Estimated by a model fitted to DFT

Task: estimate the ML-r2SCAN+rVV10 result for Im-3m Na(110) on I-42m Cu2ZnSiTe4(110) (remark: this method failed a lab check: work of separation).
Answer: work of separation 0.96 J/m²

Q: What does ML-r2SCAN+rVV10 give for WO2(111) with an Ag(111) overlayer (remark: this method has passed no lab check, and failed one on pairs that react)?
A: The work of separation is 1.21 J/m².

Q: What does ML-r2SCAN+rVV10 give for anti-ThCr2Si2-type Gd2BiO2(001) with a rock-salt ThGe(100) overlayer?
A: The work of separation is 2.1 J/m².

Q: What does ML-r2SCAN+rVV10 give for tetragonal PrOI(001) with a tetragonal TaRu(101) overlayer (remark: this method failed a lab check: work of separation)?
A: The work of separation is 0.5 J/m².